Machine-learning estimates, not calculations

[estimated HSE06] β-Ga2O3, lithium-for-gallium substitution adjacent to a gallium monovacancy (remark: shallow levels aren't counted): transition level above valence band (0/-1) = 1.77 eV